# A fitted model's guesses for real and hypothetical materials

C1 Ni1 O4 (No. 4) was studied in ML-r2SCAN+U, where its estimated band-gap deformation potential dE_g/d ln V equals -0.48 eV.
rhombohedral Ba3As2O8(0001) on an orthorhombic Ca2SnO4(010) substrate was studied in ML-r2SCAN+rVV10, where its shortest distance across the interface equals 2.34 Å.
C24H22CuN4O4 (P-1) was studied in ML-r2SCAN+rVV10 shifted to the HSE06 gap, where its νd equals 25.9.
Within ML-DFT-r2SCAN, W2MoMg3B4 (Amm2) is found to have a largest principal plasma frequency of 4.42 eV.
Within ML-r2SCAN shifted to the HSE06 gap, La3 Mg1 O8 Sc1 Sr1 (No. 38) is found to have an optical birefringence (λ → ∞) of 0.053.
Within ML-DFT-r2SCAN, Ga1 In1 S5 Zn2 (No. 194) (at 300 kelvin) is found to have a frequency at 50% cumulative lattice thermal conductivity of 47.3 cm⁻¹.
ZnIn2TiO6 (Cc) was studied in ML-DFT-r2SCAN, where its largest gap in the phonon spectrum equals 17 cm⁻¹.
Within ML-DFT-r2SCAN, Ir2Tl (Pnma) is found to have a r.m.s. Fermi speed of 3.52 ×10⁵ m/s.
Fe3 O24 P6 Sn1 (No. 146) was studied in ML-r2SCAN+U, where its r.m.s. Fermi speed equals 0.719 ×10⁵ m/s.
The (010) facet of C6 Cs2 N6 Na1 Rh1 (No. 14) was studied in ML-DFT-r2SCAN, where its estimated band gap at the surface equals 5.08 eV.
a-Bi0.52Ge0.42Ti0.06O1.74 was studied in ML-r2SCAN with HSE06's shift (remark: a learned potential made the glass; this method failed a lab check), where its refractive index at a wavelength of 633 nm equals 2.144.
Within ML-DFT-r2SCAN, the neutral V_{Ge} defect in Co2 Ge3 Y3 (No. 63) (Ge-rich limit) is found to have a ΔM_net of 1.00 Bohr magnetons.
Within ML-DFT-r2SCAN, AlSiGe2As3 (R-3) is found to have an electron polaron stabilization energy of 3 meV.
Within ML-DFT-r2SCAN, Mg6Si2S (Fm-3m) is found to have a mean imaginary part of the interband dielectric function from 800 to 2500 nm of 7.2.
AcBiOS2 (P4/nmm) was studied in ML-DFT-r2SCAN, where its largest gap in the phonon spectrum equals 16 cm⁻¹.
Within ML-DFT-r2SCAN, Ga1 Ge1 V4 (No. 65) is found to have a minimum unscreened plasma energy over polarizations of 2.43 eV.
Within ML-DFT-r2SCAN, Ga2 Pd1 Pt2 (No. 12) is found to have an elastic stiffness C66 of 65.2 GPa.
Within ML-DFT-r2SCAN, Na1 Sb1 Te2 (No. 15) is found to have an average volume per atom of 33.2 A^3/atom.
Within ML-r2SCAN+rVV10 shifted to the HSE06 gap, Ga1 In1 S4 Zn1 (No. 82) is found to have a refractive-index anisotropy at 589 nm of 0.0164.
Within ML-DFT-r2SCAN, Cr2 Mo6 Nb9 (No. 164) is found to have a percentage of solar radiation absorbed by an opaque slab of 33.6 %.
Br1 Cl5 K6 (No. 12) was studied in ML-r2SCAN with spin–orbit coupling, where its CB spin-splitting coefficient α equals 0.0000 eV Å.
Within ML-DFT-r2SCAN, B1 O9 Tb3 U1 (No. 173) is found to have a maximum effective transverse piezoelectric stress constant of a clamped thin film of 0.50 C m⁻².
Ni15 Sb2 Te2 (No. 38) was studied in ML-DFT-r2SCAN, where its average volume per atom equals 12.9 A^3/atom.
ZrPt5As2 (Fdd2) was studied in ML-DFT-r2SCAN, where its spectral reflectance R(λ) at 450 nm equals 51.4 %.
Within ML-r2SCAN+rVV10, Ba2 S4 U1 (No. 55) is found to have an average volume per atom of 29.6 A^3/atom.
Au10 La1 Sr1 (No. 47) was studied in ML-DFT-r2SCAN, where its atomization energy per atom with SOC equals 3.95 eV/atom.
Gd1 Ge1 Nb1 O6 (No. 8) was studied in ML-DFT-HSE06, where its energy of the lowest non-ferromagnetic order relative to the ferromagnetic state equals 0 meV per magnetic atom.
a Cu3Au(111) coating on TiN(110) (rock salt type) was studied in ML-r2SCAN+rVV10, where its interface distance d_int equals 2.18 Å.
As1 Bi1 Ge1 O6 (No. 102) was studied in ML-r2SCAN shifted to the HSE06 gap, where its E_onset (direct absorption, α = 10/μm) equals 4.02 eV.
Within ML-DFT-r2SCAN, Al4 Au1 Ta3 (No. 47) is found to have a spectral reflectance R(λ) at 450 nm of 49.4 %.
Within ML-DFT-r2SCAN, LaCa2Mg9 (P4mm) is found to have a Young modulus of 48.7 GPa.
CaUSi2O7 (C2) was studied in ML-DFT-HSE06, where its estimated band gap in the presence of spin-orbit coupling equals 3.17 eV.